Machine-learning estimates, not calculations

surrogate HSE06 gives the Sn_Si–K_i pair in α-quartz silicon dioxide (P3221) (remark: shallow levels aren't counted) a charge-state transition level (+1/-1) referenced to the VBM of 4.98 eV.
surrogate HSE06 gives Ca on Hf's site next to La on Hf's site in HfO2 (Pca21) a pair binding energy for Fermi level at the host's own trapped hole's level (> 0 is attractive) of 0.63 eV.
surrogate HSE06 predicts that the In_Al–W_Al pair in aluminum nitride (remark: shallow levels aren't counted) has a charge-state transition level (+3/+2) under the CBM of 4.04 eV.
ML-estimated HSE06 predicts that the Cu_Hf–S_O pair in zircon-type hafnium orthosilicate has a pair binding energy for neutral defects (> 0 is attractive) of 4.05 eV.
surrogate HSE06 predicts that the Ba_In–Ni_In pair in indium(III) phosphide (remark: shallow levels aren't counted) has a charge-state transition level (-1/-2) referenced to the VBM of 0.71 eV.
ML-HSE06 gives B on Ga's site next to interstitial C in wurtzite GaN (P63mc) (remark: shallow levels aren't counted) a charge-state transition level (0/-1) referenced to the VBM of 3.11 eV.
ML-HSE06 predicts that the Be_Zr–v_Hf pair in ordered Hf0.5Zr0.5O2 (Pc) (ordered alloy) has a pair binding energy for Be_Zr[0] + v_Hf[0] → (Be_Zr–v_Hf)[0] (> 0 is attractive) of 1.68 eV.
ML-HSE06 predicts that the Sn_C–Zn_C pair in cubic diamond (carbon) (remark: shallow levels aren't counted) has a charge-state transition level (-1/-2) under the CBM of 0.45 eV.
estimated HSE06 predicts that the Ag_In–Ge_Ga pair in IGZO (P2/m) (ordered alloy) (remark: shallow levels aren't counted) has a charge-state transition level (+1/0) referenced to the VBM of 0.48 eV.
surrogate HSE06 predicts that the v_Si–Cr_i pair in zinc-blende silicon carbide has a pair binding energy for v_Si[-1] + Cr_i[0] → (v_Si–Cr_i)[-1] (> 0 is attractive) of 4.06 eV.
estimated HSE06 gives the Hf_Ga–Re_Ga pair in beta-gallia (C2/m) (remark: shallow levels aren't counted) a charge-state transition level (+3/+2) referenced to the VBM of 2.13 eV.
ML-HSE06 gives diffusion of interstitial Si in rhombohedral lithium tantalate (R3c) (q = +4) a migration barrier of 2.44 eV.